Task: estimate the ML-r²SCAN result for amorphous silicon magnesium oxynitride (Si₀.₆₅Mg₀.₃₅O₁.₄₈₃N₀.₁₁₂) (remark: a learned potential made the glass).
Answer: εs 6.34